{"formula": "WRh3/Si (111) contact, with interfacial Te", "xc": "ML-r2SCAN meta-GGA", "interface energy per unit area [J/m^2]": -0.4}
{"formula": "YGe/H-terminated diamond (110) contact", "xc": "ML-r2SCAN meta-GGA", "interface energy per unit area [J/m^2]": 0.2}
{"formula": "Fe5Si3/GaAs (100) contact", "xc": "ML-r2SCAN meta-GGA", "interface energy per unit area [J/m^2]": 2.0}
{"formula": "LaGe/ZnSe (110) contact", "xc": "ML-r2SCAN meta-GGA", "interface energy per unit area [J/m^2]": -1.4}
{"formula": "PtGe2 on Ga2AsSb(110)", "xc": "ML-r2SCAN meta-GGA", "interface energy per unit area [J/m^2]": 0.5}
{"formula": "Pt7Cu/Si (100) contact, with interfacial Au", "xc": "ML-r2SCAN meta-GGA", "interface energy per unit area [J/m^2]": -2.5}
{"formula": "CuGa2/Si (110) contact, with interfacial Mg", "xc": "ML-r2SCAN meta-GGA", "interface energy per unit area [J/m^2]": 0.7}
{"formula": "NiGe/4H-SiC (000-1) contact", "xc": "ML-r2SCAN meta-GGA", "interface energy per unit area [J/m^2]": 1.7}